| Crystal | Method | Remark | φ_Bp [eV] |
|---|---|---|---|
| Co2Si on Si(110), with segregated Mo | ML-r2SCAN with HSE06 band edges | this method failed a lab check | 0.6 |
| YC2/H-terminated diamond(110) contact | ML-r2SCAN with HSE06 band edges | this method failed a lab check | 1.1 |